crystal  symmetry  method  DOS at the Fermi level [per eV per atom]
Ca2Sc4InGa3  P-4m2  ML-r²SCAN  0.46
Ta5Ir2Mg  I4/mcm  ML-r²SCAN  0.8
V₄GaGeC₂  P6̄m2, hexagonal  ML-r²SCAN  0.51
Sc₂CoCu  P4/mmm, tetragonal  ML-r²SCAN  0.56
Zr₃Cu₃SiRu₅Rh₃  F4̄3m, cubic  ML-r²SCAN  0.7
YPt₂AlSi  P4/nmm, tetragonal  ML-r²SCAN  0.54
LaMg₁₁Cd  C2/m, monoclinic  ML-r²SCAN  0.34
ZnMg₈Ni₄  I4/mmm, tetragonal  ML-r²SCAN  0.43
Hf₃ScCN  P3̄m1, trigonal  ML-r²SCAN  0.56
Pd₃CuRu₆  P2₁/m, monoclinic  ML-r²SCAN  0.9
ScFeCuSi₂  P2/m, monoclinic  ML-r²SCAN  0.41
Ra₂NiRuO₆  Fm3̄m, cubic  ML-r²SCAN  0.66
BaPdZnSn₂  Ama2, orthorhombic  ML-r²SCAN  0.40
Al₅In₂Ga₂  C2/m, monoclinic  ML-r²SCAN  0.38
V₂₁In₈Cu₇  P3̄1m, trigonal  ML-r²SCAN  0.64
Zr3Se5  P-1  ML-r2SCAN+rVV10  0.41
Y2Ga3  Fdd2  ML-r²SCAN  0.61
RbPd2Sb2  C2/m  ML-r2SCAN+rVV10  0.31
BaRuPd₆  C2/m, monoclinic  ML-r²SCAN  0.8
Hf₃Rh₄Sb  I4/mmm, tetragonal  ML-r²SCAN  0.55
MgCu₆Zn₅  P3m1, trigonal  ML-r²SCAN  0.26
La₂RhAgZn  P2₁/m, monoclinic  ML-r²SCAN  0.64
Sc₈Ni₂Au  C2/m, monoclinic  ML-r²SCAN  0.7
Ba₃LaPt₂O₉  P3̄m1, trigonal  ML-r²SCAN  0.49